Machine-learning estimates, not calculations

We ran ML-r2SCAN+rVV10 on a film of R-3m CaCN2(01-12) on Fm-3m SnTe(100) and found that its work of separation is 0.37 J/m². We ran ML-r2SCAN+rVV10 on Pm-3m TmTl(110) on Pnma GeSe(001) (remark: this method failed a lab check: work of separation) and found that its work of separation is 1.53 J/m². We ran ML-r2SCAN+rVV10 on a film of I41/amd Mo2N(001) on Im-3m Ta(110) and found that its work of separation is 4.6 J/m². We ran ML-r2SCAN+rVV10 on a film of I41/amd Mo2N(101) on Fd-3m Si(100) (remark: this method failed a lab check: work of separation) and found that its work of separation is 4.84 J/m². We ran ML-r2SCAN+rVV10 on LaInO3(010) (orthorhombic perovskite structure) with a Sb(0001) overlayer (remark: this method failed a lab check: a work of adhesion's change between two substrates) and found that its work of separation is 1.16 J/m². We ran ML-r2SCAN+rVV10 on R-3c NaNO3(10-11) on P2/c YTaO4(001) and found that its work of separation is 0.65 J/m². When Fm-3m Pd(100) on I4/mcm Mo2B(001) is calculated with ML-r2SCAN+rVV10, the work of separation is 5.43 J/m². When HfSi2(111) (C49 structure) with a Re(0001) overlayer is calculated with ML-r2SCAN+rVV10 (remark: this method has passed no lab check, and failed one on pairs that react), the work of separation is 4.23 J/m². When C-terminated Ti3AlC(001) (antiperovskite structure) with a La(001) overlayer is calculated with ML-r2SCAN+rVV10 (remark: this method has passed no lab check, and failed one on pairs that react), the work of separation is 2.08 J/m². We ran ML-r2SCAN+rVV10 on a film of Fm-3m YH2(110) on Cmcm TlI(010) (remark: this method failed a lab check: work of separation) and found that its work of separation is 0.87 J/m². We ran ML-r2SCAN+rVV10 on a film of Im-3m Ta(110) on R-3c Cr2O3(0001) (remark: this method failed a lab check: work of separation) and found that its work of separation is 2.82 J/m². We ran ML-r2SCAN+rVV10 on a film of Fm-3m ZrB12(100) on Im-3m Ra(110) and found that its work of separation is 2.28 J/m².